formula; theory; remark; Φ_Bn [eV]
PaIr3(110) [Pm-3m]/TaON(100) [P2_1/c]; ML-r²SCAN+rVV10 with HSE06 band edges; this method failed a lab check; 0.53
NbAs2(001) [C2/m]/TeO3(0001) [R-3c]; ML-r²SCAN+rVV10 with HSE06 band edges; this method failed a lab check; -0.26
TiAlN2(001) [P4/mmm] [rock salt (100)]/PrScO3(101) [Pnma]; ML-r²SCAN+rVV10 with HSE06 band edges; "this method failed a lab check; 4f levels left out"; 1.25
Fm-3m TaN(100) on Pnma CaSnO3(010); ML-r²SCAN+rVV10 with HSE06 band edges; this method failed a lab check; 0.23
Tl(10-11) [P6_3/mmc]/Ba2PbO4(001) [I4/mmm]; ML-r²SCAN+rVV10 with HSE06 band edges; this method failed a lab check; -0.04
Im-3m Fe(100) on Pm-3m KMgF3(110), fit 2; ML-r²SCAN+rVV10 with HSE06 band edges; this method failed a lab check; 2.53
NbRh3(110) [Pm-3m]/SrTiO3(110) [Pm-3m]; ML-r²SCAN+rVV10 with HSE06 band edges; this method failed a lab check; 0.26
Ti(10-11) [P6_3/mmc]/ScAl3C3(0001) [P6_3/mmc]; ML-r²SCAN+rVV10 with HSE06 band edges; this method failed a lab check; 0.38
PdTe2(0001) [P-3m1]/ZnSe(110) [F-43m]; ML-r²SCAN+rVV10 with HSE06 band edges; this method failed a lab check; 1.22
YRh2(110) [Fd-3m]/CaMg2As2(10-11) [P-3m1]; ML-r²SCAN+rVV10 with HSE06 band edges; this method failed a lab check; 0.80
SrPd5(10-10) [P6/mmm]/ZnSb(001) [Pbca]; ML-r²SCAN+rVV10 with HSE06 band edges; this method failed a lab check; 0.55
MoP(0001) [P-6m2]/Pr2O2Te(102) [I4/mmm]; ML-r²SCAN+rVV10 with HSE06 band edges; "this method failed a lab check; 4f levels left out"; 0.74
Au(111) [Fm-3m]/Mg2Ge(111) [Fm-3m]; ML-r²SCAN+rVV10 with HSE06 band edges; this method failed a lab check; 0.18
P42/mnm TaO2(100) on Pnma SrV2O6(100); ML-r²SCAN+rVV10 with HSE06 band edges; this method failed a lab check; 0.50
Pd2B(010) [Pnnm]/Li3As(0001) [P6_3/mmc], fit 2; ML-r²SCAN+rVV10 with HSE06 band edges; this method failed a lab check; 0.43
Pm-3m NiAl(110) on P63mc AlN(11-20); ML-r²SCAN+rVV10 with HSE06 band edges; this method failed a lab check; 2.84
Pnma NiSi(001) on I41/amd BaCu2O2(100); ML-r²SCAN+rVV10 with HSE06 band edges; this method failed a lab check; 0.66
SiTe2(0001) [P-3m1]/BP(111)B [F-43m], fit 2; ML-r²SCAN+rVV10 with HSE06 band edges; this method failed a lab check; 1.21
TiAl3(001) [I4/mmm]/BaO(100) [Fm-3m]; ML-r²SCAN+rVV10 with HSE06 band edges; this method failed a lab check; 0.06
Fm-3m NdSe(100) on F-43m ZnTe(110); ML-r²SCAN+rVV10 with HSE06 band edges; "this method failed a lab check; 4f levels left out"; 0.89
TaTe4(100) [P4/mcc]/GeF2(011) [P2_12_12_1]; ML-r²SCAN+rVV10 with HSE06 band edges; this method failed a lab check; 2.89
MgPd(110) [Pm-3m]/CaBr2(100) [Pnnm]; ML-r²SCAN+rVV10 with HSE06 band edges; this method failed a lab check; 2.40
ZrN(100) [Fm-3m]/PbS(110) [Fm-3m]; ML-r²SCAN+rVV10 with HSE06 band edges; this method failed a lab check; -0.51
TiSi(001) [Pnma]/BaHCl(101) [P4/nmm]; ML-r²SCAN+rVV10 with HSE06 band edges; this method failed a lab check; 1.21
HgIn(11-20) [R-3m]/Te2SO7(010) [Pmn2_1]; ML-r²SCAN+rVV10 with HSE06 band edges; this method failed a lab check; 0.42
ScSe(100) [Fm-3m]/RbLuO2(0001) [R-3m]; ML-r²SCAN+rVV10 with HSE06 band edges; this method failed a lab check; 4.48
CoSi2(111) [Fm-3m]/SnO2(110) [P4_2/mnm]; ML-r²SCAN+rVV10 with HSE06 band edges; this method failed a lab check; -0.29
ScAs(100) [Fm-3m]/BaSrTi2O6(110) [I4mm] [perovskite (100)]; ML-r²SCAN+rVV10 with HSE06 band edges; this method failed a lab check; 0.21
Ag3Sn(100) [Pmmn]/BAs(111)A [F-43m], fit 3; ML-r²SCAN+rVV10 with HSE06 band edges; this method failed a lab check; 1.37
Nb3Au(111) [Pm-3n]/InGaAs2(001) [P-4m2] [zincblende (100)]; ML-r²SCAN+rVV10 with HSE06 band edges; this method failed a lab check; 0.13
Pm-3m RuAl(100) on Cmc21 BaZnF4(110), fit 2; ML-r²SCAN+rVV10 with HSE06 band edges; this method failed a lab check; 2.48
TiC(100) [Fm-3m]/Lu2O3(100) [Ia-3]; ML-r²SCAN+rVV10 with HSE06 band edges; this method failed a lab check; 2.66